Machine-learning estimates, not calculations

According to ML-r2SCAN+rVV10, the Ta2Ni(110)/rhombohedral MoS2(0001) interface (remark: this method failed a lab check: work of separation) has a work of separation of 1.96 J m-2.
According to ML-r2SCAN+rVV10, Fm-3m Ag(111) on C2221 Y3TaO7(110) (remark: this method failed a lab check: work of separation) has a work of separation of 0.88 J m-2.
According to ML-r2SCAN+rVV10, the CdTe(100)/CdCl2(0001) interface has a work of separation of 0.18 J m-2.
At the ML-r2SCAN+rVV10 level, the MgPd(111)/Hf3AlN(001) interface shows a work of separation of 3.2 J m-2.
At the ML-r2SCAN+rVV10 level, the SrMg(100)/Re(10-10) interface shows a work of separation of 2.73 J m-2.
At the ML-r2SCAN+rVV10 level, the PtSe2(0001)/tetragonal MoO2(101) interface shows a work of separation of 0.66 J m-2.
According to ML-r2SCAN+rVV10, the HfB2(0001)/LaPt2(110) interface has a work of separation of 4.48 J m-2.
At the ML-r2SCAN+rVV10 level, the Pt(100)/Ti2O(10-10) interface shows a work of separation of 6.53 J m-2.
At the ML-r2SCAN+rVV10 level, the Zr(0001)/GaP(110) interface (remark: this method failed a lab check: work of separation) shows a work of separation of 2.74 J m-2.
At the ML-r2SCAN+rVV10 level, the HfSi(110)/SiC(110) [F-43m] interface (remark: this method failed a lab check: work of separation) shows a work of separation of 3.03 J m-2.
At the ML-r2SCAN+rVV10 level, the TeO3(0001)/BAs(110) interface shows a work of separation of 3.26 J m-2.
According to ML-r2SCAN+rVV10, the MoO3(100)/BiCuS2(100) interface has a work of separation of 0.47 J m-2.